RhPTe [Cmm2]; ML-r²SCAN; conduction-band effective mass: 0.62 m_0
a-Hf0.8La0.2Si1.38Ta0.35/monolayer MoS2 heterojunction; ML-r2SCAN with hybrid band edges (remark: a learned potential made the glass; this method failed a lab check); CBO (Hf0.8La0.2Si1.38Ta0.35 − MoS2): 1.69 eV
Ca2ScNbO6 [Fm-3m], at 300 K; ML-r²SCAN; isotopically pure κ_ph: 3.8 W m-1 K-1
Ga7InSr3Te15 [P2_1/c, no. 14], Mg-for-In substitution (Mg_In); ML-HSE06 (remark: further charges may be stable); acceptor ionization energy (0/-): 0.12 eV